Formula	Theory	Remark	Static relative permittivity
a-Mg–B (81 at.% Mg and 19 at.% B, ρ = 2.591 g/cm³)	ML-r2SCAN meta-GGA	a learned potential made the glass	16.0
amorphous Si75B25 oxynitride with 10% N	ML-r2SCAN meta-GGA	a learned potential made the glass	3.93
glassy Ti-Si-Y-O-N (cation ratio Ti:Si:Y = 44:43:13, N/(N+O) = 0.3)	ML-r2SCAN meta-GGA	a learned potential made the glass	15.9
glassy Te0.71Zn0.26Ti0.03Ox	ML-r2SCAN meta-GGA	a learned potential made the glass	19.0
amorphous Si76Al24 oxide	ML-r2SCAN meta-GGA	a learned potential made the glass	4.39
glassy B0.45Si0.39P0.16Ox	ML-r2SCAN meta-GGA	a learned potential made the glass	3.83
glassy Si-Al-O-N (cation ratio Si:Al = 56:44, N/(N+O) = 0.88)	ML-r2SCAN meta-GGA	a learned potential made the glass	9.4
amorphous Nb40Ag39Ge21 oxide	ML-r2SCAN meta-GGA	a learned potential made the glass	18.5
amorphous Zn83Sn11In6 oxide	ML-r2SCAN meta-GGA	a learned potential made the glass	13.3
amorphous Ge39N5Te56	ML-r2SCAN meta-GGA	a learned potential made the glass	28.4
glassy zirconium silicon titanium oxide (Si/(Zr+Si+Ti) = 0.18, Ti/(Zr+Si+Ti) = 0.13)	ML-r2SCAN meta-GGA	a learned potential made the glass	19.1
glassy Ge0.48Zr0.35La0.17Ox	ML-r2SCAN meta-GGA	a learned potential made the glass	15.0